Q: What does ML-r2SCAN+rVV10 give for a (0001)-oriented surface of rhombohedral Ca3PtAl3 (R3)?
A: The work function is 2.84 eV.

Task: estimate the ML-r²SCAN result for a single silver impurity atom in tetragonal Sn (tin) (I41/amd).
Answer: heat of solution from its element 0.42 eV

Q: What does ML-r²SCAN give for monoclinic ZrSiSe3 (P21/c)?
A: The electronic permittivity by r2SCAN is 10.0.

Task: estimate the ML-r2SCAN+rVV10 result for F-43m BeTe(110) on Pm-3m RuAl(100), fit 3 (remark: this method failed a lab check).
Answer: work of separation 3.00 J/m²

Task: estimate the ML-r2SCAN+rVV10 result for tetragonal La3CdCu2Sn5 (P4/mmm).
Answer: energy of formation -0.62 eV/atom

Task: estimate the ML-r2SCAN+rVV10 result for Rb3GaSc2Se6 (C2/m).
Answer: hole mass 0.76 m_e

Task: estimate the ML model of the study of a defect (r2SCAN, against HSE06's band edges) result for interstitial Mg in ZnGeO3 (R-3) (remark: further charges may be stable).
Answer: defect's formation energy in mid-gap, under the growth that favours it 0.50 eV

Q: What does ML-HSE06 + SOC give for the Si0.09375Ge0.90625/Sn heterojunction, pseudomorphic on Si0.125Ge0.875(001) (remark: this method failed a lab check)?
A: The electron barrier from the first layer into the second is -0.07 eV.